Estimates for ideal, clean interfaces

{"formula": "Ta₂Te₃(201̄) covered by Pd(110)", "xc": "ML-estimated r2SCAN+rVV10", "W_sep [J/m2]": 1.64}